ML estimates for materials that may not exist (not simulated directly):

Within ML-r2SCAN+D3, amorphous As10Ge22S30Se38 (remark: a learned potential made the glass) is found to have an estimated electronic band gap ignoring tail states of 2.01 eV.
Within ML-r2SCAN+rVV10 with HSE06 band edges, Fm-3m Mg2Sn(110) on P-4m2 InGaP2(112) [zincblende (110)], fit 3 is found to have a valence band lineup (film measured from the substrate) of 1.03 eV.
Within an ML model of the study of a defect (r2SCAN, against HSE06's band edges), Cl substituting for O in Li1 O8 W2 Y1 [P2/c, monoclinic] (remark: further charges may be stable) is found to have an E_form (mid-gap Fermi level, growth conditions favoring the defect) of 0.65 eV.
Within ML-r2SCAN with HSE06 band edges, interstitial O in Y3O4At [Cmcm] (in the growth that favours it most) (remark: further charges may be stable) is found to have an energy of defect formation with the Fermi level at the gap centre of 1.19 eV.
Na2RhH2 [I4/mmm] was studied in ML-r2SCAN+rVV10, where its ΔEf equals -0.15 eV per atom.
Within ML-r2SCAN meta-GGA, amorphous Ge28S25Sb30Te17 (remark: a learned potential made the glass) is found to have a static k value of 28.5.
As1 In2 Na2 Sb7(10-1) surface [P2_1/m, monoclinic] (from the bulk band edges) was studied in ML-HSE06 hybrid DFT, where its IP equals 4.30 eV.
TaPd2 on GaN(000-1) was studied in ML-r2SCAN with HSE06 band edges (remark: this method failed a lab check), where its ΦBn equals 1.20 eV.
Within an ML model of a dielectric-dependent hybrid+SOC, a β-Ga2O3/β-AlxIn1−xGaO3 (x = 0.5) heterostructure, (001) orientation, at the in-plane lattice constant of β-AlGaO3 (remark: this method failed a lab check) is found to have a valence band lineup (first layer measured from the second layer) of -0.33 eV.
Si substituting for Sb in Sb2 Se3 [C2/m, monoclinic] was studied in ML-HSE06 hybrid DFT (remark: further charges may be stable), where its charge-state transition level (0/-) referenced to the VBM equals 0.48 eV.
Within ML-HSE06 hybrid DFT, Al2 Ga1 Sb3 [P-4m2, tetragonal] is found to have an estimated band gap of 1.28 eV.
Within ML-HSE06 hybrid DFT, Ag2 Al1 Br6 [C2/c, monoclinic] is found to have an estimated band gap of 0.00 eV.
an InAs1−xPx (x = 0.8125)/MgS1−xSex (x = 0.6875) heterostructure, (001) orientation, at the in-plane lattice constant of InP was studied in ML-HSE06+SOC (remark: this method failed a lab check), where its conduction band lineup (second layer measured from the first layer) equals 0.90 eV.
Within ML-r2SCAN meta-GGA, a single Ti ↔ C site swap in C3 Cr2 O26 Ti7 [P321, trigonal] (charge: 0) is found to have an E_f (close antisite pair) of 1.47 eV.
Within ML-r2SCAN meta-GGA, the InAlP2(110)–Pd2Si interface is found to have an interfacial energy γ of 0.94 J/m2.
Ba4Li4Tm3LuS12 [Cmcm] was studied in ML-HSE06+D3 (remark: 4f levels left out), where its estimated band gap equals 2.77 eV.